Throughout this document, values are a machine-learned model's estimates of what the named functional would produce, not calculations or measurements. Some random noise has been added.

In this work, the defect-pair binding energy for the H-on-S substitution in the first coordination shell of the O-on-S substitution in monolayer WS2 (remark: all defects neutral) at the ML-HSE06 level is 0.0 eV.
The ML-HSE06 data give the pair dissociation energy (energy needed to split the neutral pair into isolated neutral defects) for the S_i defect with one Co atom in an interstitial position as its nearest neighbour in monoclinic HfO2 as 3.60 eV.
In the ML-HSE06 description of hexagonal La2O3 containing one Cl atom in place of a host O atom and one Pd atom in an interstitial position as nearest neighbours, the binding energy (separated minus paired, all defects neutral) is 0.83 eV.
Question: For the first-neighbour pair formed by Mo substituting for La and interstitial O in La2O3 (P-3m1), what is the neutral binding energy (referenced to the two isolated neutral defects, positive if pairing is favoured) in ML-HSE06? Answer: about 1.8 eV.
The ML-HSE06 number for the defect-defect binding energy of a pair of adjacent defects in La2O3 comprising Se at a site normally held by O and the O monovacancy (remark: all defects neutral) is 0.7 eV.
ML-HSE06 | a single Cr atom replacing Ga directly beside the In vacancy in InGaAs2 (P-4m2) | complex binding energy (sum of the two neutral formation energies minus that of the neutral pair) | 0.6 eV
